Surrogate-model predictions for materials that may not exist:

TiGe2 on 4H-SiC(0001)
functional: ML-r²SCAN with HSE06 band edges
remark: this method failed a lab check
Schottky barrier to the conduction band: 1.15 eV